LaBe3MnGaO7 (P31c, #159), Va_O^{0} defect, μ_O at the O-rich limit | ML-r²SCAN+U | energy of formation 5.31 eV
CaYMg4Al2 (P-6m2, #187), Va_Mg^{0} defect, μ_Mg at the Mg-rich limit | ML-r2SCAN | energy of formation 0.79 eV
PbTi2SnO6 (Amm2, #38), Va_O^{0} defect, μ_O at the O-rich limit | ML-r2SCAN | energy of formation 5.05 eV
Hg4Ir4O13 (F-43m), neutral O vacancy, O-rich | ML-r2SCAN | energy of formation 0.64 eV
MgCdO2 (Pmc21), neutral Cd vacancy, Cd-rich | ML-r2SCAN | energy of formation 5.96 eV
Nb6Ag3Sn4Sb2 (I4/mmm, #139), Va_Nb^{0} defect, μ_Nb at the Nb-rich limit | ML-r2SCAN | energy of formation 1.12 eV
Sr6UIrO12 (P1, #1), Va_Sr^{0} defect, μ_Sr at the Sr-rich limit | ML-r2SCAN | energy of formation 7.77 eV
PrMoThN3 (Imm2, #44), Va_N^{0} defect, μ_N at the N-rich limit | ML-r²SCAN+rVV10 | energy of formation 2.94 eV
Na3Ni3IO8 (P-1, #2), Va_Na^{0} defect, μ_Na at the Na-rich limit | ML-r²SCAN+U | energy of formation 3.71 eV
CaFeGe (P-3m1, #164), Va_Ca^{0} defect, μ_Ca at the Ca-rich limit | ML-r2SCAN | energy of formation 2.37 eV
Sr2CaO3 (Pnma, #62), Va_Sr^{0} defect, μ_Sr at the Sr-rich limit | ML-r2SCAN | energy of formation 7.91 eV
Fe7Se2 (P2_1/c, #14), Va_Fe^{0} defect, μ_Fe at the Fe-rich limit | ML-r2SCAN | energy of formation 0.52 eV
CoTiO3 (Cc), neutral O vacancy, O-rich | ML-r²SCAN+U | energy of formation 5.43 eV
KTlRe2O8 (P-1, #2), Va_Re^{0} defect, μ_Re at the Re-rich limit | ML-r²SCAN+U | energy of formation 9.71 eV
K2Ir3Ge3 (Cmcm, #63), Va_Ir^{0} defect, μ_Ir at the Ir-rich limit | ML-r2SCAN | energy of formation 0.92 eV
VNiGd (Pnma, #62), Va_Gd^{0} defect, μ_Gd at the Gd-rich limit | ML-r2SCAN | energy of formation 2.86 eV
La5SiTe4 (I4/m, #87), Va_Te^{0} defect, μ_Te at the Te-rich limit | ML-r²SCAN+rVV10 | energy of formation 4.50 eV
CuIn2SnGeAs5 (P1, #1), Va_Cu^{0} defect, μ_Cu at the Cu-rich limit | ML-r2SCAN | energy of formation 0.78 eV
ZnIn2S4 (P-1, #2), Va_S^{0} defect, μ_S at the S-rich limit | ML-r²SCAN+rVV10 | energy of formation 2.25 eV
K2Cu2GeSe4 (Ibam, #72), Va_K^{0} defect, μ_K at the K-rich limit | ML-r²SCAN+rVV10 | energy of formation 2.80 eV
Ba4Ca6Hf2Zr3O20 (Pbca), neutral O vacancy, O-rich | ML-r2SCAN | energy of formation 6.72 eV
Ir3CdN (Pm-3m, #221), Va_N^{0} defect, μ_N at the N-rich limit | ML-r2SCAN | energy of formation 0.48 eV
In2Si2S7 (Cc, #9), Va_S^{0} defect, μ_S at the S-rich limit | ML-r2SCAN | energy of formation 1.64 eV
BaLaO2 (P-3m1, #164), Va_O^{0} defect, μ_O at the O-rich limit | ML-r2SCAN | energy of formation 6.74 eV
CaTaS3 (Pnma), neutral S vacancy, S-rich | ML-r2SCAN | energy of formation 3.25 eV
BaMgSn (P2_13, #198), Va_Ba^{0} defect, μ_Ba at the Ba-rich limit | ML-r2SCAN | energy of formation 2.79 eV
Mo3Al2C12 (Cmmm, #65), Va_Al^{0} defect, μ_Al at the Al-rich limit | ML-r2SCAN | energy of formation 1.77 eV
CoNiB2 (Amm2), neutral B vacancy, B-rich | ML-r2SCAN | energy of formation 0.31 eV
CaSn2S4 (Ama2), neutral S vacancy, S-rich | ML-r²SCAN+rVV10 | energy of formation 1.48 eV
Ag3Mg2F7 (I4/mmm, #139), Va_Ag^{0} defect, μ_Ag at the Ag-rich limit | ML-r2SCAN | energy of formation 0.80 eV
BaPr4In2Ge5Te10 (P31m), neutral Te vacancy, Te-rich | ML-r²SCAN+rVV10 | energy of formation 2.78 eV
LaYCu6B4Rh4O24 (P23, #195), Va_Cu^{0} defect, μ_Cu at the Cu-rich limit | ML-r2SCAN | energy of formation 3.49 eV